| Compound | Space group | System | Functional | Remark | Result |
|---|---|---|---|---|---|
| Sm$_{4}$Se$_{3}$SF$_{4}$ | C2/m | - | ML-DFT-r2SCAN | - | electron effective mass m* 0.5 m_e |
| Ni10Ce3O16 | R-3m | - | ML-r2SCAN+U | - | ΔE$_{f}$ -1.9 eV atom⁻¹ |
| Ba (110) bonded to Ti-terminated tetragonal perovskite-structured PbTiO$_{3}$ (100) | - | - | ML-r2SCAN+rVV10 | this method failed a lab check | ideal work of separation (W$_{sep}$) 1.9 J/m^2 |
| C13H7ClN2O2 | P3 | - | ML-r2SCAN+rVV10 | - | m$_{h}$* 7 m_e |
| Pd$_{7}$Mg$_{6}$Y$_{2}$Ca$_{3}$ | Imm2 | - | ML-DFT-r2SCAN | - | B$_{0}$ 66 GPa |
| B$_{2}$ZrS$_{4}$ | Imma | - | ML-DFT-r2SCAN | without LO-TO splitting | maximum zone-center phonon frequency (no LO-TO splitting) 885 cm⁻¹ |
| melt-quenched amorphous Ta$_{2}$O$_{5}$-Al$_{2}$O$_{3}$-Nb$_{2}$O$_{5}$ (21 mol% Al$_{2}$O$_{3}$ and 13 mol% Nb$_{2}$O$_{5}$, balance Ta$_{2}$O$_{5}$) | - | - | ML-r2SCAN+rVV10 | a learned potential made the glass | energy of formation from the elements -3.0 eV atom⁻¹ |
| (010) AsS$_{4}$ surface | C2/c | from the bulk band edges | ML-r2SCAN+rVV10 | - | valence band maximum below the vacuum level 5.7 eV |